Machine-learning estimates, not calculations

Cmcm HfGe2(010) on Pm-3m Sc3InN(110) by ML-predicted r2SCAN+rVV10 → interface separation energy 2.3 J/m^2
Al-terminated titanium aluminum carbide 312 (0001)–titanium (0001) interface by ML-predicted r2SCAN+rVV10 (remark: this method has passed no lab check, and failed one on pairs that react) → work of interfacial separation per unit area 3.7 J/m^2
P42/nmc zirconia (001)/R-3m Bi2Te2S (0001) by ML-predicted r2SCAN+rVV10 → interface separation energy 0.3 J/m^2
P63/mcm Sc5Si3 (0001)/F-43m gallium arsenide (111)A by ML-predicted r2SCAN+rVV10 (remark: this method failed a lab check: work of separation) → interface separation energy 2.5 J/m^2
P4/mmm iron palladium (001)/Pnnm chromium tetraboride (101) by ML-predicted r2SCAN+rVV10 → interface separation energy 4.5 J/m^2
I-42m Ag2BaGeS4 (001)/Pnma Sr3SiO (010) by ML-predicted r2SCAN+rVV10 → interface separation energy 1.5 J/m^2
P6/mmm hafnium diboride (10-11)/Pm-3m Ba3SnO (110) by ML-predicted r2SCAN+rVV10 → interface separation energy 1.3 J/m^2
R-3m sodium lutetium sulfide (0001)/P63mc cadmium bromide (0001) by ML-predicted r2SCAN+rVV10 → interface separation energy 0.3 J/m^2